# Machine-learning estimates for materials that may not exist

[ML-r2SCAN meta-GGA] Ru (P63/mmc), isolated Pt impurity: enthalpy of solution from the pure element = 0.10 eV
[ML-r2SCAN meta-GGA] Ti (P63/mmc), isolated Pd impurity: enthalpy of solution from the pure element = -0.73 eV
[ML-r2SCAN meta-GGA] Al (Fm-3m), dilute Mn solute: enthalpy of solution from the pure element = -0.61 eV
[ML-r2SCAN meta-GGA] bcc Cr, isolated Ba impurity: enthalpy of solution from the pure element = 6.54 eV
[ML-r2SCAN meta-GGA] Ni (P63/mmc), isolated Au impurity: enthalpy of solution from the pure element = 0.80 eV
[ML-r2SCAN meta-GGA] Zr (P63/mmc), isolated Cr impurity: enthalpy of solution from the pure element = 0.77 eV